Estimated by a model fitted to DFT

Calculations on SrSb2O6 (10-11) [P-31m] with a CaZn2As2 (0001) [P-3m1] overlayer with ML-estimated r2SCAN+rVV10 yield a W_sep of 0.9 J/m^2.
Calculations on P63/mcm Nb5N6(10-10) on Fm-3m MgSe(100) with ML-estimated r2SCAN+rVV10 (remark: this method failed a lab check: work of separation) yield a W_sep of 1.5 J/m^2.
With ML-estimated r2SCAN+rVV10, we obtain for CaF2 (111) [Fm-3m] with a Ca4P2O (001) [I4/mmm] overlayer a W_sep of 0.6 J/m^2.
Calculations on K2PtS2 (001) [Immm] with a MgAl2O4 (100) [Fd-3m] overlayer with ML-estimated r2SCAN+rVV10 yield a W_sep of 0.7 J/m^2.
Calculations on Fm-3m Pt(111) on Fdd2 Y3Ge5(010) with ML-estimated r2SCAN+rVV10 yield a W_sep of 3.4 J/m^2.
Calculations on Ni (111) [Fm-3m] with a TaIrTe4 (001) [Pmn21] overlayer with ML-estimated r2SCAN+rVV10 yield a W_sep of 1.6 J/m^2.
Calculations on Pnma SrRuO3(010) on Cmcm Sr2Ta2O7(010) with ML-estimated r2SCAN+rVV10 (remark: this method failed a lab check: work of separation) yield a W_sep of 1.4 J/m^2.
Calculations on InSb (110) [F-43m] with a LaFeO3 (100) [Pnma] overlayer with ML-estimated r2SCAN+rVV10 yield a W_sep of 0.7 J/m^2.
With ML-estimated r2SCAN+rVV10, we obtain for Mo3Ge (110) [Pm-3n] with a Pt (111) [Fm-3m] overlayer a W_sep of 5.5 J/m^2.
With ML-estimated r2SCAN+rVV10, we obtain for MgMoN2 (0001) [P63/mmc] with a ZrMo2O8 (20-1) [C2/c] overlayer a W_sep of 2 J/m^2.
Calculations on BN (0001) [P63/mmc] with a Pt2B (0001) [P63/mmc] overlayer with ML-estimated r2SCAN+rVV10 (remark: this method failed a lab check: work of separation) yield a W_sep of 0.5 J/m^2.
With ML-estimated r2SCAN+rVV10, we obtain for La2O3 (0001) [P-3m1] with a PdSe (100) [P42/mbc] overlayer a W_sep of 0.8 J/m^2.
Calculations on Ti2AlC (0001) [P63/mmc] with a TaNi2 (001) [I4/mmm] overlayer with ML-estimated r2SCAN+rVV10 yield a W_sep of 4.9 J/m^2.
With ML-estimated r2SCAN+rVV10, we obtain for a film of Zr (0001) on CaO (110) (remark: this method failed a lab check: a work of adhesion's change between two substrates) a W_sep of 2.2 J/m^2.
With ML-estimated r2SCAN+rVV10, we obtain for LaCd (110) [Pm-3m] with a MnPt (001) [P4/mmm] overlayer a W_sep of 2.8 J/m^2.
Calculations on CaCN2 (01-12) [R-3m] with a Sc2S3 (001) [Fddd] overlayer with ML-estimated r2SCAN+rVV10 yield a W_sep of 1.2 J/m^2.
With ML-estimated r2SCAN+rVV10, we obtain for R-3m Bi(01-15) on I41/amd Mo2N(101) a W_sep of 2.6 J/m^2.
With ML-estimated r2SCAN+rVV10, we obtain for MoTe2 (001) [P21/m] with a Co2B (101) [I4/mcm] overlayer a W_sep of 1.2 J/m^2.
With ML-estimated r2SCAN+rVV10, we obtain for Ag2BaS2 (0001) [P-3m1] with an Ag (111) [Fm-3m] overlayer (remark: this method failed a lab check: work of separation) a W_sep of 1.1 J/m^2.
With ML-estimated r2SCAN+rVV10, we obtain for K2S (110) [Fm-3m] with a Cu (110) [Fm-3m] overlayer (remark: this method failed a lab check: work of separation) a W_sep of 1 J/m^2.
With ML-estimated r2SCAN+rVV10, we obtain for a film of Ce (111) on LiGaO2 (010) (remark: this method failed a lab check: a work of adhesion's change between two substrates) a W_sep of 2.2 J/m^2.
With ML-estimated r2SCAN+rVV10, we obtain for Fm-3m ZrC(100) on P42/mnm MgF2(101) (remark: this method failed a lab check: work of separation) a W_sep of 0.6 J/m^2.
Calculations on BaGeO3 (001) [P212121] with a MnAl (001) [P4/mmm] overlayer with ML-estimated r2SCAN+rVV10 (remark: this method failed a lab check: work of separation) yield a W_sep of 0.9 J/m^2.
With ML-estimated r2SCAN+rVV10, we obtain for ThIr5 (10-10) [P6/mmm] with an YbIn (110) [Pm-3m] overlayer a W_sep of 3.6 J/m^2.